Values estimated by a neural network for known or invented materials

[ML-DFT (r2SCAN)] cubic As3Re2Cu [P4132]: predicted band gap = 0.00 eV
[ML-hybrid DFT (HSE06)] orthorhombic TmMg2O2(PO4) [Cmcm], (110) facet, from the bulk band edges (remark: 4f levels left out): ionization energy = 7.34 eV
[ML-hybrid DFT (HSE06)] orthorhombic MgB2H8 [Fddd]: predicted band gap = 6.85 eV
[ML-DFT (r2SCAN)] tetragonal calcium metaniobate [P42/mnm], (201) facet: ionization energy = 6.94 eV
[ML-DFT (r2SCAN)] monoclinic Ba6Cu2N [P21/c], (10-3) facet: adsorption energy of CO by r2SCAN = -1.58 eV
[ML-r2SCAN with HSE06 band edges] HfOs/ZnO(000-1) (remark: this method failed a lab check): electron barrier = 0.25 eV
[ML-r2SCAN+rVV10] fcc Pt(111)/hexagonal HfB2(10-11) interface (remark: this method failed a lab check): work of separation = 4.72 J/m²
[ML-DFT (r2SCAN)] tetragonal Na2CaPdO4 [I-42m]: electron effective mass = 2.43 electron masses
[ML-DFT (r2SCAN)] AuInGeS4 [I-4], temperature: 300: mean lattice thermal conductivity with one isotope of each element at 300 K by the Boltzmann equation in r2SCAN = 0.76 W/(m K)
[ML-r2SCAN+rVV10] Ba3NiInGeO4 [P4/nmm]: formation energy = -2.12 eV per atom
[ML-DFT (r2SCAN)] ScAg4 on InAlP2(001): interface energy = 0.10 J/m²
[ML-DFT (r2SCAN)] HfW2/ZnTe(001): interface energy = 1.02 J/m²